Machine-learning estimates, not calculations

wurtzite zinc monoxide, Be$_{Zn}$–Ti$_{Zn}$ complex by estimated HSE → pair binding energy (Fermi level at the valence band maximum, > 0 is attractive) 0.01 eV
rutile GeO2 [P42/mnm], Ti on Ge's site next to a vacancy of Ge by estimated HSE → pair binding energy (Fermi level at the conduction band minimum, > 0 is attractive) 0.56 eV
4H-carborundum [P6$_{3}$mc], N$_{Si}$–P$_{C}$ complex by ML-estimated HSE → pair binding energy ((N$_{Si}$-P$_{C}$)$^{×}$ formed from N$_{Si}$′ + P$_{C}^{•}$, > 0 is attractive) 2.16 eV
α-calcium difluoride, N$_{F}$–Cl$_{i}$ complex by surrogate HSE → pair binding energy ((N$_{F}$-Cl$_{i}$)′′ formed from N$_{F}$′ + Cl$_{i}$′, > 0 is attractive) 0.11 eV